Ca(BH₄)₂ in P-4n2, no. 118
functional: ML-r2SCAN shifted to the HSE06 gap
refractive index at a wavelength of 589 nm: 1.66